HfAg₄Te₄ in I4̄2m, no. 121 / ML-r2SCAN + SOC / conduction-electron spin splitting: 21.5 meV
RbCsGeSe₂O in P1̄, no. 2 / ML-r2SCAN + SOC / conduction-electron spin splitting: 0.0 meV
Au4C3N3 in P42/m / ML-r2SCAN + SOC / conduction-electron spin splitting: 0.0 meV
Bi₅CaRaRbTe₁₀ in C2/m, no. 12 / ML-r2SCAN + SOC / conduction-electron spin splitting: 0.0 meV
Na4H7KO6 in Cc / ML-r2SCAN + SOC / conduction-electron spin splitting: 0.0 meV
CaSi₆N₈ in Imm2, no. 44 / ML-r2SCAN + SOC / conduction-electron spin splitting: 0.1 meV
Li₂Sr₅Na₃P₅ in P3m1, no. 156 / ML-r2SCAN + SOC / conduction-electron spin splitting: 0.0 meV
SnGaRbF₆ in P3, no. 143 / ML-r2SCAN + SOC / conduction-electron spin splitting: 7.1 meV
PuLiCsCl₆ in P1̄, no. 2 / ML-r2SCAN + SOC / conduction-electron spin splitting: 0.0 meV
SnLiAs in R3̄m, no. 166 / ML-r2SCAN + SOC / conduction-electron spin splitting: 0.0 meV
Pt₃NiNp₄Na₄Se₁₂ in Cmcm, no. 63 / ML-r2SCAN + SOC / conduction-electron spin splitting: 0.0 meV
K₈OBr₃Cl₃ in R3̄m, no. 166 / ML-r2SCAN + SOC / conduction-electron spin splitting: 0.0 meV
La7MgB7S7O43 in P21 / ML-r2SCAN + SOC / conduction-electron spin splitting: 1.4 meV
Al₂PbBr₄ in Cmmm, no. 65 / ML-r2SCAN + SOC / conduction-electron spin splitting: 0.0 meV
Y₄Sr₃O₉ in P1, no. 1 / ML-r2SCAN + SOC / conduction-electron spin splitting: 0.0 meV
Pb₃Ge₂O₇ in R3̄c, no. 167 / ML-r2SCAN + SOC / conduction-electron spin splitting: 0.0 meV
BiRb₃Br₄ in P1̄, no. 2 / ML-r2SCAN + SOC / conduction-electron spin splitting: 0.0 meV
NpK₂F₆ in Immm, no. 71 / ML-r2SCAN + SOC / conduction-electron spin splitting: 0.0 meV
LiAl5S8 in P-42m / ML-r2SCAN + SOC / conduction-electron spin splitting: 0.0 meV
WAlLu₂LaO₉ in C2/c, no. 15 / ML-r2SCAN + SOC / conduction-electron spin splitting: 0.0 meV
spinel magnesium cobaltite / ML-r2SCAN + SOC / conduction-electron spin splitting: 0.0 meV
Cs₂SCl₆ in Fm3̄m, no. 225 / ML-r2SCAN + SOC / conduction-electron spin splitting: 0.0 meV
zinc chromate (ZnCrO₄) in P1, no. 1 / ML-r2SCAN + SOC / conduction-electron spin splitting: 0.7 meV
IrRbCs₂F₆ in Fm3̄m, no. 225 / ML-r2SCAN + SOC / conduction-electron spin splitting: 0.0 meV